RuAl2(111) (Fddd)/HfO2(110) (Fm-3m); ML-r²SCAN+rVV10 with HSE06 band edges; E_v(RuAl2) - E_v(HfO2): 4.49 eV
Ga2Hf2O7 in C2/c, (11-1) surface; ML-r2SCAN meta-GGA; specific surface energy: 1.11 J/m^2
(211)-oriented Ti2HfAs2 surface in P4/mbm, #127; ML-r²SCAN+rVV10; specific surface energy: 1.70 J/m^2
P-3m1 Ta2C(0001) on P-31m Li2ZrF6(10-11), fit 2; ML-r²SCAN+rVV10 with HSE06 band edges (remark: this method failed a lab check); φ_Bn: 1.57 eV
MnSi3Ge2F18 in Pmm2, #25; ML-r2SCAN meta-GGA (remark: without LO-TO splitting); highest-frequency Γ mode without LO–TO splitting: 869 cm^-1
Na2Nd2VClO9 in P31m; ML-r2SCAN meta-GGA; static ε_r: 10.8
glassy Si–Sr–Mg–O (24.5 at.% Si, 10.6 at.% Sr, 2.6 at.% Mg and 62.3 at.% O); ML-r2SCAN meta-GGA (remark: a learned potential made the glass); static dielectric constant: 7.17
β-AlIn0.25Ga0.75O3/β-Al1.5Ga0.5O3 on β-Al1.5In0.25Ga0.25O3(010); an ML model of a dielectric-dependent hybrid + spin-orbit coupling (remark: this method failed a lab check); E_v(β-AlIn0.25Ga0.75O3) - E_v(β-Al1.5Ga0.5O3): 0.08 eV
BaTeO3 in C2221, F on O's site, in the growth that favours it most; ML-r²SCAN with HSE06 band edges (remark: further charges may be stable); defect formation energy with E_F halfway between the VBM and CBM: 0.85 eV
(010)-oriented Ta3Mg2P3 surface in Immm, #71; ML-r2SCAN meta-GGA; specific surface energy: 0.97 J/m^2
amorphous Ni59Ta32Co9; ML-r2SCAN meta-GGA (remark: a learned potential made the glass); energy of formation from the elements: -0.11 eV per atom
Cu7V6Mg6O28 in P-1, #2; ML-HSE06 hybrid DFT; clamped-ion dielectric permittivity ε(∞): 3.93
BeGe2Sb2 in C2/m, #12; ML-r2SCAN meta-GGA; modulus of rigidity (G): 36.5 GPa
In0.5Al0.5As0.4375P0.5625/Al0.375Ga0.625As0.875Sb0.125 heterojunction on a (001) GaAs0.25Sb0.75 substrate; ML-HSE06 + spin-orbit coupling (remark: this method failed a lab check); E_v(In0.5Al0.5As0.4375P0.5625) - E_v(Al0.375Ga0.625As0.875Sb0.125): -0.47 eV
Zn5Ni6Mo in Fm-3m, #225; ML-r2SCAN meta-GGA; plasma energy: 3.17 eV
Pd in Fm-3m, dilute Be solute; ML-r2SCAN meta-GGA; solution enthalpy referenced to the pure solute element: -1.46 eV
C7H9AuN4S2 in P-1, #2; ML-r²SCAN+rVV10; hole effective mass: 3.6 m₀
glassy Bi–Nb–O (24.1 at.% Bi, 11.3 at.% Nb and 64.5 at.% O); ML-r²SCAN+rVV10 (remark: a learned potential made the glass); dens.: 7.31 g/cc
GeH4LaN6O4 in P-1, #2; ML-r²SCAN+rVV10; electron effective mass m*: 11.2 m₀
BiYO3 in Cc, #9; ML-HSE06 hybrid DFT; predicted E_gap: 4.06 eV
Mn2SiSe4 in Pnma; ML-r2SCAN meta-GGA; heat of formation: -0.76 eV per atom
ZnS(110) (F-43m)/SrZrO3(010) (Pnma); ML-r²SCAN+rVV10 with HSE06 band edges; E_v(ZnS) - E_v(SrZrO3): 1.44 eV
(111)-oriented Mo4N surface in Pm-3m, #221; an ML model of the study of adsorption in HSE06+D4 (starting from r²SCAN's structures); adsorption energy ΔE_F calculated with HSE06+D4: -1.65 eV
WV5ScLiO16 in P1, #1; ML-r²SCAN+U; modulus of rigidity (G): 35.7 GPa
Ag3CuTi8 in P4/mmm, #123; ML-HSE06 hybrid DFT; predicted E_gap: 0.00 eV
Na2GeS4 in C2/m; ML-HSE06 hybrid DFT; clamped-ion dielectric permittivity ε(∞): 4.03
Tl3B12F12I in R-3m, #166; ML-r2SCAN meta-GGA; electron effective mass m*: 0.63 m₀
CuLa3O5 in Pnma, #62; ML-r²SCAN+rVV10; predicted E_gap: 2.65 eV
glassy Si–Al–Ti–Ba–O (13.4 at.% Si, 11.9 at.% Al, 8.3 at.% Ti, 2.5 at.% Ba and 63.8 at.% O); ML-r2SCAN meta-GGA (remark: a learned potential made the glass); static dielectric constant: 8.4
GaAs/InxAl1−xP (x = 0.625) heterojunction on a (001) AlAs0.6875Sb0.3125 substrate; ML-HSE06 + spin-orbit coupling (remark: this method failed a lab check); E_v(GaAs) - E_v(In0.625Al0.375P): 0.69 eV
(130)-oriented Zn2Sc3Si3 surface in Cmcm, #63; ML-r2SCAN meta-GGA; workfunction: 4.06 eV
BSbS4 in P-1; ML-HSE06 hybrid DFT; predicted E_gap: 2.09 eV